Estimates, from a fitted model

# ML-estimated energy gap [electron volts]
Ar0.95Ta0.05, 9.26
Pb3Se2Br2, 1.51
PtAs2Si [#204], 0.40
Ba5Bi3O9F, 3.05
Ge8H4FeO5 [C2/c], 1.97
Na2AgSbS3, 2.13
BiOBr0.21I0.79, 1.72
ZnSe0.3S0.7, 3.19
Ga2PN3, 3.41
Ba3Na4C4Br4O4, 4.49
K3DyAs2, 0.88
Ba3FeO4Br, 2.49
K4MgTe3O12, 3.78
Ca2Mn0.85Cd0.15GaO5.05, 2.37
TiAg2F6, 3.64
FeI3O12, 2.28
AgSc0.9Al0.1O2, 3.85
Cd2SnSiAs4, 0.83
Al2EuI8 [P2/c], 3.03
Ba0.47Ca0.53Mg2N2, 2.73
Ca3CeN3, 1.76
Mg2MnO4, 2.38
EuS2AuF, 1.39
NbInS4, 1.64
Pb0.96Sr0.04TiO3, 3.63
Rb2Hf2Cu2S5, 1.56
Tm3Pd3Sb4, 0.29
Rb2BiCa3F4, 2.16
K2Hg(GeSe3)2 [I4/mcm], 2.08
TmCr0.46Sc0.54O3, 3.28
BaAg2GeSe2Te2 [#5], 1.23
Ca4GdBi3O10, 3.39